Surrogate-model predictions

monoclinic HZO (space group Pc), La-for-Hf substitution next to a Na-for-Hf substitution, ordered mixed crystal
functional: ML-predicted HSE06
remark: shallow levels aren't counted
transition level above valence band (-1/-2): 1.28 eV

bulk 2H-molybdenum disulfide, interstitial Re (Re_i) diffusion, q=+1
functional: surrogate HSE06
migration barrier: 1.42 eV

hexagonal gallium nitride, Hf-for-Ga substitution next to a Ti-for-Ga substitution
functional: ML-HSE06
binding energy (positive if they attract) (Fermi level at the conduction band's bottom): 0.18 eV

monoclinic hafnium oxide, interstitial Bi (Bi_i) diffusion, q=-1
functional: estimated HSE06
migration barrier: 1.77 eV

zinc-blende GaAs (space group F-43m), Ba on Ga's site next to P on Ga's site
functional: ML-HSE06
remark: shallow levels aren't counted
transition level above valence band (+1/-1): 1.11 eV

α-quartz silica (space group P3_221), Re-for-Si substitution next to a Li interstitial defect
functional: ML-HSE06
binding energy (positive if they attract) (between neutral defects): 3.06 eV

wurtzite aluminum nitride (space group P6_3mc), N vacancy next to a K interstitial defect
functional: ML-estimated HSE06
binding energy (positive if they attract) (v_N(-1) + K_i(+1) → v_N–K_i(0)): 2.12 eV

4H-silicon carbide, Sb-for-Si substitution next to a C vacancy
functional: ML-predicted HSE06
binding energy (positive if they attract) (Sb_Si(+1) + v_C(0) → Sb_Si–v_C(+1)): 1.79 eV